| Formula | Space group | Functional | States at the Fermi level [per eV per atom] |
|---|---|---|---|
| Na1 O8 | R-3m, No. 166 | ML-r2SCAN+U | 0.150 |
| Nd-Hf-Mn-Nb compound Nd<sub>2</sub>HfMn<sub>4</sub>Nb | Pmmm, No. 47 | ML-r2SCAN meta-GGA | 0.84 |
| ordered LaIn<sub>0.5</sub>Al<sub>0.5</sub> | P2<sub>1</sub>/m, No. 11 | ML-r2SCAN meta-GGA | 0.588 |
| strontium lanthanum boride SrLa<sub>2</sub>B<sub>18</sub> | P4/mmm, No. 123 | ML-r2SCAN meta-GGA | 0.081 |